Machine-learning estimates, not calculations

the cubic MgAu(100)/tetragonal CoSn2(100) interface was studied in ML-estimated r2SCAN+rVV10, where its work of separation equals 1.8 J/m².
the rhombohedral Ni3S2(01-12)/orthorhombic Bi2GeO5(100) interface was studied in ML-estimated r2SCAN+rVV10 (remark: this method failed a lab check: work of separation), where its work of separation equals 1.4 J/m².
Within ML-estimated r2SCAN+rVV10, the monoclinic AlGa3N4(010) [wurtzite (11-20)]/rhombohedral Fe2O3(01-12) interface is found to have a work of separation of 3 J/m².
Fm-3m Ir(100) on Cmcm FeAl6(001) was studied in ML-estimated r2SCAN+rVV10, where its work of separation equals 6.1 J/m².
Within ML-estimated r2SCAN+rVV10, the cubic Ti3AlC(100)/rhombohedral NaYS2(0001) interface (remark: this method failed a lab check: work of separation) is found to have a work of separation of 0.5 J/m².
the hexagonal Ho(0001)/orthorhombic W2C(101) interface was studied in ML-estimated r2SCAN+rVV10, where its work of separation equals 4.2 J/m².
Within ML-estimated r2SCAN+rVV10, the tetragonal ZrAl3(001)/orthorhombic BaTiO3(100) interface (remark: this method failed a lab check: work of separation) is found to have a work of separation of 2.4 J/m².
the cubic YRh2(110)/tetragonal V3S(110) interface was studied in ML-estimated r2SCAN+rVV10, where its work of separation equals 3.5 J/m².
Within ML-estimated r2SCAN+rVV10, P4/mmm NbRu(111) on Pna21 ZnGeN2(010) (remark: this method failed a lab check: work of separation) is found to have a work of separation of 3.6 J/m².
the tetragonal MoSi2(110)/orthorhombic Ru5Si3(010) interface was studied in ML-estimated r2SCAN+rVV10, where its work of separation equals 4.2 J/m².
the tetragonal Mo5Si3(110)/cubic Ti3InN(110) interface was studied in ML-estimated r2SCAN+rVV10, where its work of separation equals 4.1 J/m².
the tetragonal Nb5Te4(110)/orthorhombic Ga(111) interface was studied in ML-estimated r2SCAN+rVV10, where its work of separation equals 0.9 J/m².
Fm-3m Cs2SnCl6(111) on R-3m YOF(0001) was studied in ML-estimated r2SCAN+rVV10, where its work of separation equals 0.3 J/m².
the monoclinic MoTe2(001)/cubic CdTe(111)A interface was studied in ML-estimated r2SCAN+rVV10 (remark: this method failed a lab check: work of separation), where its work of separation equals 0.3 J/m².
the cubic LaMg(100)/hexagonal Cr2AlC(0001) interface was studied in ML-estimated r2SCAN+rVV10, where its work of separation equals 2.8 J/m².
Within ML-estimated r2SCAN+rVV10, the hexagonal V2AlC(0001)/tetragonal Ba2ZrS4(001) interface (remark: this method failed a lab check: work of separation) is found to have a work of separation of 2 J/m².